The point defect S_O in Li4GeO4 in Cmcm was studied in ML-r2SCAN with HSE06 band edges (remark: further charges may be stable), where its transition level above valence band (+1/0) equals 1.35 eV.
Cl on O's site in HfSnO4 in Cmmm was studied in ML-HSE (remark: further charges may be stable), where its transition level above valence band (+1/0) equals 4.04 eV.
The point defect Ba_Rb in CuKRbAs in P21/m was studied in ML-HSE (remark: further charges may be stable), where its transition level above valence band (+1/0) equals 1.60 eV.
Within ML-r2SCAN with HSE06 band edges, the point defect S_N in ZnBa2N2 in I4/mmm (remark: further charges may be stable) is found to have a transition level above valence band (+1/0) of 1.26 eV.
Within ML-DD-RSH-CAM, the point defect F_O in Bi2AgCsO4 in C2/m (remark: further charges may be stable) is found to have a transition level above valence band (+1/0) of 3.18 eV.
Within ML-HSE, the point defect Li_i in Sn3Li4Se8 in C2/m (remark: further charges may be stable) is found to have a transition level above valence band (+1/0) of 1.46 eV.
Within ML-r2SCAN with HSE06 band edges, the point defect Si_N in HfMgN2 in I41/amd (remark: further charges may be stable) is found to have a transition level above valence band (+1/0) of 1.23 eV.
The point defect Al_Zn in Zn4CdTe4Se in Imm2 was studied in ML-DD-RSH-CAM (remark: further charges may be stable), where its transition level above valence band (+1/0) equals 2.38 eV.